Estimated by a model fitted to DFT

When Y replacing a Hf atom next to a Ni_i interstitial in polar orthorhombic HfO2 is calculated with estimated HSE06, the binding energy of the pair in charge state +1 is 0.52 eV.
We ran ML-predicted HSE06 on an extra O atom between lattice sites paired with interstitial Na at nearest-neighbour distance in α-quartz SiO2 and found that its charge-conserving binding energy for Na_i(+1) + O_i(-2) → Na_i–O_i(-1) is 2.9 eV.